Surrogate-model predictions

According to ML-estimated HSE06, the O interstitial immediately neighbouring Zn at a site normally held by La in hexagonal La2O3 (remark: shallow levels aren't counted) has a +2/+1 level below the conduction band minimum of 4.6 eV.